Estimates from a network trained on simulations for known or invented materials (not first-principles results).

When cubic PbSe(110) covered by cubic Ca3BiN(110) is calculated with ML-r2SCAN+rVV10 (remark: this method failed a lab check), the ideal work of separation (W_sep) is 0.91 J m-2.
When the gold tantalum selenide AuTaSe [C2/m, No. 12] is calculated with ML-HSE06+D3, the E_f is -0.41 eV atom⁻¹.
We ran ML-r2SCAN+rVV10 with HSE06 band edges on a cubic YN(100)/SiO2(100) (P41212) heterostructure and found that its Ev(YN) - Ev(SiO2) is 2.95 eV.
We ran ML-r2SCAN on FeRu on HfSiO4 (remark: a learned potential made the glass; this method failed a lab check) and found that its effective work function is 4.58 eV.
When the (0001) surface of Ti2VSb3 [P63/mmc] is calculated with ML-r2SCAN+rVV10, the WF is 4.00 eV.
When MnLaCaSbO6 [P21, No. 4] is calculated with ML-HSE06, on the structure from r2SCAN+U, the electronic contribution to the dielectric constant is 3.98.
We ran ML-r2SCAN on Mn13Pt6Sb13 [R3] and found that its Drude plasma energy ħΩ_p is 2.43 eV.
When Co(0001) bonded to NaCl(110) (rock salt type) is calculated with ML-r2SCAN+rVV10 with HSE06 band edges, the electron Schottky barrier is 2.52 eV.
When interstitial Se in Mg4Mo2Se2S3O3 [P63mc] is calculated with ML-HSE06 (remark: further charges may be stable), the (+1/0) CTL above the VBM is 0.38 eV.
When KCsTeO3 [P-3m1, No. 164] is calculated with ML-TASK, the estimated E_gap is 4.92 eV.
When VNi2Ga on top of F-terminated diamond(111) is calculated with ML-r2SCAN with HSE06 band edges (remark: this method failed a lab check), the electron Schottky barrier is 0.71 eV.
When the (100) surface of iron copper germanide Fe2CuGe2 [Pnma, No. 62] is calculated with ML-r2SCAN, the specific surface energy is 1.42 J m-2.
We ran ML-r2SCAN on the (0001) surface of strontium silver arsenide SrAgAs [P-6m2, No. 187] and found that its WF is 1.61 eV.
We ran ML-r2SCAN+U on PtAlCrO6 [P42nm] and found that its estimated E_gap is 0.00 eV.
When CrB2 on top of Cd2SeTe(001) is calculated with ML-r2SCAN with HSE06 band edges (remark: this method failed a lab check), the electron Schottky barrier is -0.03 eV.
We ran ML-r2SCAN on ZnSrAsF [P4/nmm, No. 129] and found that its CBM effective mass is 0.254 m₀.
When Pd2Zn4Mg24YSe8 [Pmmm, No. 47] is calculated with ML-r2SCAN, the E_f is -0.65 eV atom⁻¹.
When the interface of Ga0.4375Al0.5625As with Ge, coherently strained to (001)-oriented InP is calculated with ML-HSE06 + SOC (remark: this method failed a lab check), the Ec(Ge) - Ec(Al0.5625Ga0.4375As) is -0.51 eV.
We ran ML-RPBE on the (001) surface of tetragonal W5Si3 and found that its RPBE-calculated adsorption energy E_ads for NH is -0.78 eV.
When the indium gallium tin sulfide In2Ga2SnS6 [Ibam, No. 72] is calculated with ML-HSE06, the estimated E_gap is 1.09 eV.
When a film of AlTaO4 on SiGe is calculated with ML-r2SCAN with hybrid band edges (remark: a learned potential made the glass; this method failed a lab check), the ΔEc (barrier for electrons) is 1.39 eV.
We ran ML-r2SCAN on CuTeMoSe [P63/mmc, No. 194] and found that its Drude plasma energy ħΩ_p is 2.14 eV.
When Cmc21 Cs2S3(110) on P21/m MoTe2(001) is calculated with ML-r2SCAN+rVV10 (remark: this method failed a lab check), the ideal work of separation (W_sep) is 0.24 J m-2.
We ran ML-r2SCAN on the strontium platinum germanide SrPtGe2 [Immm, No. 71] and found that its E_f is -0.77 eV atom⁻¹.